Formula, Space group, Method, Heat of formation [eV atom⁻¹]
Te4H4N2O3, P21/c, ML-r²SCAN+rVV10, -0.5
Ca₃Zn₂Al₇, R-3m, ML-r²SCAN, -0.3
Y₂Sc₄Ga₅Pd₄, Cmce, ML-r²SCAN, -0.8
FeCoPd₁₄Be₁₆, Fm-3m, ML-r²SCAN, -0.5
Tm₄Bi₃Te, Cmmm, ML-r²SCAN, -1.2
Gd₁₆Bi₁₅AuSe₁₂O₃₆, P-1, ML-r²SCAN, -2.2
Sn₁₈PH₂₄Br₃N₂, P-1, ML-r²SCAN+rVV10, -0.1
MoNi₄Ru, Cmcm, ML-r²SCAN, 0.0
CuSiHg2Se2O2, P-3m1, ML-r²SCAN, -1.0
AgCu₆Ge, P4/mmm, ML-r²SCAN, 0.1
HfCO₄, P6₄22, ML-PBE0, -2.5
Ca₃YPd₄, P4/mmm, ML-r²SCAN, -0.7
ZnSe2O5, Pbcn, ML-r²SCAN, -1.0
Na₃SbO₄, C2/m, ML-r²SCAN, -1.8
Pt2CuAl9, P-1, ML-r²SCAN, -0.5
LiCaMn₂CuI₉, P-1, ML-r²SCAN, -1.0
Sc₂Co₂Ru₂SnBi, P4mm, ML-r²SCAN, -0.3
CaPd₂Sn, Imm2, ML-r²SCAN, -0.7
ZnMoO3, Cmcm, ML-r²SCAN+U, -1.8
ZnCu₃Al₂, Pm, ML-r²SCAN, -0.2
Cu5Rh8, I-43m, ML-r²SCAN, 0.1
Sc2GeS, I41/amd, ML-r²SCAN+rVV10, -1.6
Y3GePd2Sn3, P-62m, ML-r²SCAN, -0.9
Sr₂W₃ZnGe₄, P-4m2, ML-r²SCAN, -0.1
YCuP4, Cmcm, ML-r²SCAN, -0.6
CaY₈Zn₂Ir₈Pd₄, P-3m1, ML-r²SCAN, -0.8
Ti3Cu4Hf2, Aea2, ML-r²SCAN, -0.1
K₂TcBr₄Cl₂, R3m, ML-r²SCAN+rVV10, -1.4
Co₃CuNi₄Ge₄, P3m1, ML-r²SCAN, -0.1
Sr₂Ga₃Sn, P6₃/mmc, ML-r²SCAN, -0.5
La2TiS3, P21/m, ML-r²SCAN+rVV10, -2.1
Hf3Zr3TaAl3Rh3, P63/mmc, ML-r²SCAN, -0.7